Estimates, from a fitted model

# ML-estimated index n; ML-estimated bulk modulus [GPa]
Cs₄SrCdBi₂Cl₁₄ | 1.77 19.6
H10NF7 | 1.31 14.1
KYSe₄ | 2.92 36.7
Ba₂NbInCe₀.₀₀₀₇La₀.₀₃₅₃O₆.₀₅ | 2.13 149
Ga2Si2O7 | 1.72 145
S₃CoSb₂Br₂ | 2.91 23.4
MgCr2Ag3AsO7 | 2.29 123
KLu₀.₉₉₅Ho₀.₀₀₅F₄ | 1.43 54
Pr₃Ga₅O₁₂ | 1.97 162
Tl₂Ca(SeO₄)₂ | 1.82 41.5
CsScSiH2O5 | 1.68 55
Cs₃Si₆S₃N₇ | 2.01 67
YbBr₀.₁Cl₂.₉ | 1.72 22.3
Ni₀.₉₆Mg₀.₀₄O | 2.34 191
AgPb₂BrO₅ | 2.24 62
magnesium chloride diammoniate | 1.59 23.1
Tl₂CoPbBr₈ | 2.11 16.2
Na₄BeAs₂ | 2.50 25.3
K₃SrBiP₄O₁₄ | 1.66 44.1
Sr₃Ga₂C₃O₁₂ [Ia3̄d] | 1.72 101
Ni₀.₃₃Cd₀.₅₄₁Sr₀.₁₂₉F₀.₈H₁.₂ | 1.83 48.7
RbC₄O₃N₂Cs₄Cl | 1.60 17.0
Ti(SeO₂)₂ | 2.18 43.7
CrCoH4O6 | 1.91 41.5